| formula | symmetry | case | method | remark | result |
|---|---|---|---|---|---|
| Fe₃Ir₄Al₈ | #221 | (210)-oriented surface | ML-r2SCAN | - | surface energy 2.18 J/m² |
| (Ta,Mg)O_x-inserted amorphous SiO₂/HfO₂ (inserted cations: 75% Ta, 25% Mg) | - | - | ML-r2SCAN | a learned potential made the glass; this method failed a lab check; the HfO2 is largely crystalline | threshold shift -0.155 V |
| monoclinic TaAs₂(101̄) grown on cubic HfC(100) | - | - | ML-r²SCAN+rVV10 | this method failed a lab check | work of separation 1.21 J/m² |
| chromium difluoride dioxide | #14 | (101̄)-oriented surface, from the bulk band edges | ML-HSE06 | - | ionization energy 10.21 eV |
| CaNi₂O₂ | #164 | (0001)-oriented surface | ML-RPBE | - | adsorption energy of N by RPBE 0.80 eV |
| I41/amd Sn(101) on P-4m2 InGaAs2(100) [zincblende (110)] | - | - | ML-r²SCAN+rVV10 with HSE06 band edges | this method failed a lab check | electron barrier 0.17 eV |
| Cs2ThI6 | Fm-3m | - | ML-r2SCAN | - | electronic permittivity 3.60 |
| BaSr₃S₄ | #65 | - | ML-r²SCAN and r²SCAN+rVV10 | - | static dielectric constant 11.2 |
| CdTe(110) with a TaPt₂ overlayer | - | - | ML-r²SCAN with HSE06 band edges | this method failed a lab check | electron barrier 0.08 eV |
| amorphous (ZrO₂)₀.₇₄(BaO)₀.₂₆ | - | - | ML-r²SCAN with HSE06's shift | a learned potential made the glass; this method failed a lab check | estimated Tauc gap 5.24 eV |
| interface between W(110) and tugarinovite-type MoO₂(1̄01) | - | - | ML-r²SCAN+rVV10 | this method failed a lab check | work of separation 3.02 J/m² |
| TaGeO₄ | #61 | - | ML-HSE06 | - | electronic permittivity 4.30 |
| Pb₀.₅Sr₀.₅SnO₃/K₀.₅Ag₀.₅Ta₀.₇₅Sb₀.₂₅O₃ grown on SrTiO₃(001) | - | - | an ML model of a dielectric-dependent hybrid + SOC | this method failed a lab check | electron barrier from the first layer into the second -0.22 eV |
| interface between V(110) and Zr-ended orthorhombic perovskite-type SrZrO₃(010) | - | - | ML-r²SCAN+rVV10 with HSE06 band edges | - | electron barrier 1.21 eV |
| BaZnSbTe₄ | #14 | (111̄)-oriented surface, from the bulk band edges | ML-r2SCAN | - | ionization energy 4.90 eV |
| interface between In(101) and trigonal boria-type B₂O₃(011̄1) | - | - | ML-r²SCAN+rVV10 with HSE06 band edges | - | electron barrier 2.67 eV |
| O-terminated diamond(111) with a CuS₂ overlayer | - | - | ML-r2SCAN | - | interface energy -2.04 J/m² |
| metallic silver | - | dilute limit of W doping | ML-r2SCAN | - | heat of solution from its element 3.40 eV |
| Pd3Ag on amorphous HfO2 | - | - | ML-r2SCAN | a learned potential made the glass | unrelaxed work of separation 1.10 J/m² |
| amorphous Sc11As7S82 | - | - | ML-HSE06 | a learned potential made the glass | estimated gap without tail states 2.71 eV |
| hexagonal MoP(101̄0)/orthorhombic Te₂SO₇(010) interface | - | - | ML-r²SCAN+rVV10 with HSE06 band edges | this method failed a lab check | electron barrier 0.75 eV |
| Yb₂O₂(GeN₂) | #164 | (011̄1)-oriented surface | ML-r2SCAN | - | surface energy 1.23 J/m² |
| Fd-3m C(100) on F-43m AlSb(110) | - | - | ML-r²SCAN+rVV10 with HSE06 band edges | - | valence offset (film less substrate) -0.30 eV |
| BaAl₂ZrO₆ | #2 | (100)-oriented surface, from the bulk band edges | ML-HSE06 | - | ionization energy 6.65 eV |
| Ca6In2GeCl6O5 | Fdd2 | O vacancy | ML-r²SCAN with HSE06 band edges | further charges may be stable | transition level above valence band (+1/0) 1.19 eV |
| Ti₃Fe₆Si₂MoRh₅ | #166 | - | ML-r2SCAN | - | shear modulus 93 GPa |
| Mn₃Be₂Al₃Cu₂As₁₀ | #9 | - | ML-r2SCAN | - | estimated band gap 0.00 eV |
| interface between Mg(0001) and litharge-type SnO(001) | - | - | ML-r²SCAN+rVV10 with HSE06 band edges | - | electron barrier -0.36 eV |
| crystalline W3VN4 on amorphous HfO2 with 4.5 O/nm² between them | - | - | ML-r2SCAN | a learned potential made the glass; this method failed a lab check | effective work function 4.85 eV |
| amorphous La₀.₈₅Ti₀.₁₅O₀.₉₂N₀.₄₃ | - | - | ML-r²SCAN+rVV10 | a learned potential made the glass | density 5.93 g/cm³ |
| Zr₂Co₂In | #127 | - | ML-r2SCAN | - | plasma frequency 2.59 eV |
| MgZn₂O₃ | #44 | aluminum-for-zinc substitution | ML-r²SCAN with HSE06 band edges | further charges may be stable | transition level above valence band (+1/0) 3.17 eV |